Estimates, from a fitted model

The ML-estimated lattice thermal conductivity of Fe2HgS4 is generally given as 3.74 W m⁻¹ K⁻¹.
The ML-estimated lattice thermal conductivity of SnSb4Se7 is generally given as 0.71 W m⁻¹ K⁻¹.